| Compound | Symmetry | Case | Theory | Remark | Result |
|---|---|---|---|---|---|
| CuAu(101) on O-ended PtCoO2(0001) (delafossite structure) | - | - | ML-r2SCAN+rVV10 | this method failed a lab check | work of separation 2.37 J/m² |
| SmFe3B2 | P6/mmm, No. 191 | - | ML-r²SCAN | - | plasma frequency 2.91 eV |
| KNaZrO3 | C2/c, No. 15 | - | ML-HSE | - | predicted band gap 5.46 eV |
| Zr2SiSe6 | Ibam, No. 72 | - | ML-r2SCAN+rVV10 | - | predicted band gap 0.84 eV |
| Ra8TeSe6S | Cmm2, No. 35 | T = 300 K | ML-r2SCAN+rVV10 | - | isotopically pure lattice thermal conductivity 2.49 W/(m K) |
| natisite-type Li2TiSiO5 | - | (102) facet | ML-BEEF-vdW, on RPBE's structures | - | adsorption energy of H by BEEF-vdW 0.25 eV |
| IrF3 (10-11) on a SnO2 (110) substrate | - | - | ML-r2SCAN+rVV10 | this method failed a lab check | work of separation 1.86 J/m² |
| In2Si2O7 (110)/CaSb2O6 (10-12) | - | - | ML-r2SCAN+rVV10 with HSE06 band edges | - | valence offset (film less substrate) 0.15 eV |
| Sr0.5Pb0.5ZrO3/Sr0.5Pb0.5Zr0.25Sn0.75O3 heterojunction, strained to Sr0.5Pb0.5SnO3 (001) | - | - | an ML model of a dielectric-dependent hybrid + SOC | this method failed a lab check | hole barrier from the first layer into the second 0.39 eV |
| In0.25Al0.0625Ga0.6875Sb/AlAsSb (Sb content 75%) heterojunction, strained to InP0.9375Sb0.0625 (110) | - | - | ML-HSE06 + SOC | this method failed a lab check | electron barrier from the first layer into the second 0.19 eV |
| amorphous Si53Al47 oxynitride with 36% N | - | - | an ML model of a learned potential | - | density 2.79 g/cm³ |
| Li6LaAs3 | P2/c, No. 13 | Li_i migration, ion charge: 3, path: the easiest | ML-r2SCAN on a learned potential's paths | - | migration barrier 0.44 eV |
| CsPd2Rh2O8 | C2/m, No. 12 | - | ML-r²SCAN | - | shear modulus 25.0 GPa |
| Heusler MgNi2Sb | - | - | ML-r²SCAN | - | phonon-limited resistivity at 300 K 20.5 μΩ cm |
| Ge(SeO3)2 | Pa-3, No. 205 | substitutional sulfur impurity at the oxygen site | ML-r2SCAN with HSE06 band edges | further charges may be stable | transition level above valence band (0/-1) 4.87 eV |
| BiAl0.25Y0.75O3/SrHfO3 heterojunction, strained to Ca0.5Pb0.5Zr0.5Hf0.5O3 (001) | - | - | an ML model of a dielectric-dependent hybrid + SOC | this method failed a lab check | electron barrier from the first layer into the second 1.55 eV |
| HfI23Al8Sb32 | Imm2, No. 44 | - | ML-r2SCAN+rVV10 | - | predicted band gap 0.27 eV |
| Os(0001) on BeO(10−10) (wurtzite structure) | - | - | ML-r2SCAN+rVV10 | this method failed a lab check | work of separation 0.86 J/m² |
| YCo(BO3)2 | C2/c, No. 15 | - | ML-r2SCAN+U | - | predicted band gap 2.23 eV |
| Pd(SbF6)2 | P-1, No. 2 | - | ML-r2SCAN+U+rVV10 | without LO-TO splitting | highest zone-center phonon frequency 698 cm-1 |
| Ag2O (110) with a ZrW2 (110) overlayer | - | - | ML-r2SCAN+rVV10 with HSE06 band edges | this method failed a lab check | electron barrier 0.04 eV |
| a-Si0.59Ge0.31Ta0.1O2.05 | - | - | ML-r2SCAN with HSE06's shift | a learned potential made the glass; this method failed a lab check | predicted Tauc gap 5.75 eV |
| TlAu(IO3)4 | C2 | - | ML-GW (G₀W₀@r2SCAN) | - | predicted band gap 3.99 eV |
| Zr4RhAl | P-3m1 | Al and Rh on each other's sites, charge: 0 | ML-r²SCAN | - | energy to exchange two nearby atoms 0.28 eV |